{"compound": "TmMnO3", "space_group": "Pnma", "method": "ML-r²SCAN", "vibrational free energy (1000 K) [meV/atom]": -226}
{"compound": "monoclinic Zr₅Ti₂In₆N₃O₁₀", "space_group": "Pm", "method": "ML-r²SCAN", "states at Fermi level [per eV per atom]": 0.136}